# ML estimates for real and hypothetical materials

Compound; Symmetry; Case; Functional; Surface energy [J/m²]
La3Y16Ga6Ag8Sn3; Cmmm; (151) surface; ML-r2SCAN meta-GGA; 1.14
(112̄0) LaPtAl surface; #189; -; ML-r2SCAN meta-GGA; 1.16
MnV; Pmma; (011) surface; ML-r2SCAN meta-GGA; 2.27
SrGa2Ge6As2; P63/mmc; (0001) surface; ML-r2SCAN meta-GGA; 0.96